Estimated by a model fitted to DFT

| formula | method | remark | result |
|---|---|---|---|
| V(100) (Im-3m)/TaS3(10-2) (P2_1/m) junction | surrogate r²SCAN+rVV10 | - | ideal work of separation (W_sep) 3.41 J m-2 |
| CuAl2(110) (I4/mcm)/Zr(10-10) (P6_3/mmc) junction | surrogate r²SCAN+rVV10 | - | ideal work of separation (W_sep) 3.29 J m-2 |
| Pt6Si5(001) (P2_1/m)/Nb3S4(10-10) (P6_3/m) junction | surrogate r²SCAN+rVV10 | - | ideal work of separation (W_sep) 1.86 J m-2 |
| Hf(10-11) (P6_3/mmc)/NbN(10-10) (P-6m2) junction | surrogate r²SCAN+rVV10 | - | ideal work of separation (W_sep) 4.22 J m-2 |
| Ag(001)/LiYF4(101) (scheelite type) | surrogate r²SCAN+rVV10 | this method failed a lab check: a work of adhesion's change between two substrates | separation work 0.4 J m-2 |
| NaAlF4(010) (Cmcm)/B(11-20) (R-3m) junction | surrogate r²SCAN+rVV10 | - | ideal work of separation (W_sep) 0.59 J m-2 |
| Pm-3m TaIr3(110) on P-43m Cu3TaS4(110) | surrogate r²SCAN+rVV10 | this method failed a lab check: work of separation | ideal work of separation (W_sep) 2.35 J m-2 |
| Au(110) (Fm-3m)/AgAlSe2(101) (I-42d) junction | surrogate r²SCAN+rVV10 | this method failed a lab check: work of separation | ideal work of separation (W_sep) 1.14 J m-2 |
| Na3Sb(0001) (P6_3/mmc)/Sc2O2S(0001) (P6_3/mmc) junction | surrogate r²SCAN+rVV10 | - | ideal work of separation (W_sep) 0.46 J m-2 |
| Ba3SnO(111) (Pm-3m)/GeSe(100) (Pnma) junction | surrogate r²SCAN+rVV10 | this method failed a lab check: work of separation | ideal work of separation (W_sep) 1.21 J m-2 |
| CuZn(110)/Na2O(111) (antifluorite type) | surrogate r²SCAN+rVV10 | this method failed a lab check: a work of adhesion's change between two substrates | separation work 0.74 J m-2 |
| Al(110) (Fm-3m)/BaMgF4(010) (Cmc2_1) junction | surrogate r²SCAN+rVV10 | this method failed a lab check: work of separation | ideal work of separation (W_sep) 0.45 J m-2 |
| Ca(100) (Fm-3m)/CuAl2(101) (I4/mcm) junction | surrogate r²SCAN+rVV10 | - | ideal work of separation (W_sep) 1.88 J m-2 |
| Ag2SO4(001) (Fddd)/AuBr(001) (P4_2/ncm) junction | surrogate r²SCAN+rVV10 | - | ideal work of separation (W_sep) 0.29 J m-2 |
| Ni(001)/B-terminated Mo2B(001) (CuAl2 type) | surrogate r²SCAN+rVV10 | this method has passed no lab check, and failed one on pairs that react | separation work 4.52 J m-2 |